All results below come from a machine-learned surrogate that estimates what the named method would give; none is a calculation or measurement. Some random noise has been added.

The predicted defect-pair binding energy for the nearest-neighbour pair of an interstitial Ag atom and an interstitial Au atom in wurtzite AlN (remark: all defects neutral), using ML-HSE06, is about 3.2 eV.
At the ML-r2SCAN level, the work of separation for the interface between La(111) and anti-rutile-type Ti2N(101) containing B at 0.44 monolayer coverage (remark: not checked against measurements) is about 2.4 J/m².
Note on the In(101)/ScB2(10-11) (aluminium diboride structure) interface after the addition of 1.00 ML of Cl (remark: not checked against measurements): relaxed work of separation (impurity left on the energetically preferred surface) with ML-r2SCAN is 0.3 J/m².
The table lists the ML-HSE06 neutral binding energy (referenced to the two isolated neutral defects, positive if pairing is favoured) for substitutional Be on the Si site and Ti on a host lattice site side by side in silicon as about 1.43 eV.
For a system consisting of Ti on the Al sublattice directly beside Ru substituting for Al in AlN (P63mc), the ML-HSE06 pair binding energy (energy of the isolated neutral defects minus that of the neutral pair) is 1.09 eV.
The ML-r2SCAN+rVV10 number for the work of separation of an overlayer of Sc(0001) on In2O3(110) (bixbyite structure) with S at a coverage of 0.40 ML at the buried interface (remark: this method failed a lab check: a work of adhesion's change between two substrates) is 5.00 J/m².
Density functional theory with ML-r2SCAN puts the impurity-modified work of separation for the Fe(110)/PdCoO2(01-12) (delafossite structure) junction incorporating Cl at a coverage of 0.80 ML (remark: not checked against measurements) at 0.9 J/m².
Entry for a single Ag atom replacing Ge immediately neighbouring the Au interstitial in SiGe: ML-HSE06 binding energy (energy released when two neutral defects form a neutral pair) = 2.0 eV.
The ML-r2SCAN prediction for the interface segregation energy (referenced to the dopant inside the semiconductor, negative if the best interface site attracts it) of a single Cl interstitial placed at the ScGe (CrB type)-on-SiGe(001) interface (remark: an idealized interface) is -1.9 eV.
If ML-HSE06 is used for a complex of an interstitial Cl atom and vanadium occupying one Ga site at nearest-neighbour separation in In0.5Ga0.5As, with In and Ga in alternate (001) planes (the real alloy is mostly random), the resulting pair dissociation energy (energy needed to split the neutral pair into isolated neutral defects) is 1.4 eV.
Note that the ML-r2SCAN solute segregation energy (energy with the dopant at its preferred interface site less that with it in the semiconductor) for a single vanadium interstitial placed at the Ir2Si (Co2Si type)-on-Ge(111) interface (remark: an idealized interface) is -2.58 eV.
Based on ML-r2SCAN, the interfacial segregation energy for an extra Fe atom between lattice sites at the LaSi2 (ThSi2 type)/Ge(001) interface (remark: an idealized interface) is estimated at about -2.3 eV.
Going by ML-HSE06, the neutral-pair binding energy (positive when the pair is more stable than its separate neutral parts) for Fe substituting for Si as a nearest neighbour of Fe at a site normally held by Si in SiGe, ordered as zinc blende (the real alloy is random) should be 0.4 eV.
In this work, the bulk-to-interface segregation energy for F at an interstitial site at the LaSi2/SiGe(001) interface (remark: an idealized interface) at the ML-r2SCAN level is -1.88 eV.
Checked the ML-r2SCAN segregation energy per dopant atom for an interstitial N atom at the junction of Bi (arsenic type) and Si(001) (remark: an idealized interface) and got -1.47 eV.
For the Na interstitial at the buried interface of V3Si-covered SiGe(110) (remark: an idealized interface), the segregation energy (negative when the best interface site is more stable than a site inside the semiconductor) at the ML-r2SCAN level of theory is -1.7 eV.
